ML-HSE06 gives selenium incorporated on the oxygen sublattice (Se_O) in MoMgTeO6 (space group No. 18) (remark: further charges may be stable) a transition level above valence band (0/-1) of 3.3 eV.
ML-HSE06 predicts that interstitial hydrogen (H_i) in Ti2Tb2O5S2 (space group No. 139) (remark: further charges may be stable; 4f levels left out) has a transition level above valence band (+1/0) of 1.9 eV.
ML-r²SCAN gives ZrO2 with a largely disordered Re3Y metal gate (remark: a learned potential made the glass) a unrelaxed work of separation of 4.4 J/m².
ML-r²SCAN predicts that osmium dissolved at low concentration in Zn (space group No. 194) has a heat of solution from its element of 1.0 eV.
ML-r²SCAN predicts that Ag9Pt4Fe3Sc2 (space group No. 123) has a shear modulus of 43 GPa.
ML-r2SCAN+rVV10 with HSE06 band edges gives the Mo(100)/Sr2Si(100) interface (remark: this method failed a lab check) an electron barrier of 0.0 eV.
ML-r2SCAN+rVV10 with HSE06 band edges predicts that Pm-3m Ni3Si(100) on I-4 Cu2ZnSnS4(100) (remark: this method failed a lab check) has an electron barrier of 0.6 eV.
ML-r2SCAN+rVV10 gives 2L-TcNi3 (remark: this method failed a lab check) a work of separation of 0.39 J/m².